Compound  Space group  Method  Refractive index n (λ → ∞)
NaGdCoWO6  P21  ML-r²SCAN+U shifted to the HSE06 gap  2.15
Y2TcO5  I4/m  ML-r²SCAN shifted to the HSE06 gap  2.31
B12H12N2O7  P21212  ML-r²SCAN+rVV10 shifted to the HSE06 gap  1.63
Cs3MnBr5  I4/mcm  ML-r²SCAN+U+rVV10 shifted to the HSE06 gap  1.71
C12H14P2O7S  P-1  ML-r²SCAN+rVV10 shifted to the HSE06 gap  1.74
Na5CeCl8  Cmmm  ML-r²SCAN+U+rVV10 shifted to the HSE06 gap  1.552
Ca7Ti(GdO3)6  R-3  ML-r²SCAN shifted to the HSE06 gap  1.91
Y4Hf3O12  P-1  ML-r²SCAN shifted to the HSE06 gap  1.95
SrTi(AsO4)2  P-3  ML-r²SCAN shifted to the HSE06 gap  1.86
Ni(H3PO4)2(H2PO4)2  P-1  ML-r²SCAN+U+rVV10 shifted to the HSE06 gap  1.548
C18H14CoN8  P-1  ML-r²SCAN+rVV10 shifted to the HSE06 gap  1.75
LiIrH2Cl8  C2/m  ML-r²SCAN+rVV10 shifted to the HSE06 gap  2.36
Cu4O(NO4)2  Pnma  ML-r²SCAN shifted to the HSE06 gap  1.97
MgZrO3  P4/mbm  ML-r²SCAN shifted to the HSE06 gap  1.95
MgSnAsP  Cc  ML-r²SCAN+rVV10 shifted to the HSE06 gap  2.97
Hg4GeTe6  Cc  ML-r²SCAN+rVV10 shifted to the HSE06 gap  3.80
C12H32Br2CuO10  P-1  ML-r²SCAN+rVV10 shifted to the HSE06 gap  1.591
C4H2Cl2Ru2  P21/c  ML-r²SCAN+rVV10 shifted to the HSE06 gap  2.46
K2O  Fm-3m  ML-r²SCAN+rVV10 shifted to the HSE06 gap  1.70
ZnMoF5  P-4  ML-r²SCAN+U shifted to the HSE06 gap  1.578
C26H30Li8O6S2  P-1  ML-r²SCAN+rVV10 shifted to the HSE06 gap  1.71
BaSbSeN  Pmm2  ML-r²SCAN+rVV10 shifted to the HSE06 gap  3.23
Ca2PN3  Cmce  ML-r²SCAN shifted to the HSE06 gap  2.14
Ag3ClF2  Pmmn  ML-r²SCAN shifted to the HSE06 gap  1.99
LaIr2O5  C2  ML-r²SCAN shifted to the HSE06 gap  3.47
C8H19ClAlB  P-1  ML-r²SCAN+rVV10 shifted to the HSE06 gap  1.61
Na6O2Se  P31m  ML-r²SCAN+rVV10 shifted to the HSE06 gap  1.82
Ca2Ti3O8  Pmn21  ML-r²SCAN+U shifted to the HSE06 gap  2.13
K4NpScTeO10  Fm-3m  ML-r²SCAN shifted to the HSE06 gap + spin-orbit coupling  1.93
Ba4AmBi2As2O14  C2/c  ML-r²SCAN shifted to the HSE06 gap  2.12
Mn(AsF6)2  P-1  ML-r²SCAN+U+rVV10 shifted to the HSE06 gap  1.470
ordered ScIn0.5Al0.5Te2  I-42m  ML-r²SCAN+rVV10 shifted to the HSE06 gap  3.44